# Surrogate-model predictions for possibly hypothetical materials (not calculations)

tetragonal CaHf3Fe4P4(110) surface (space group I4mm, tetragonal) by ML-PBEsol -> surface energy 1.94 J/m²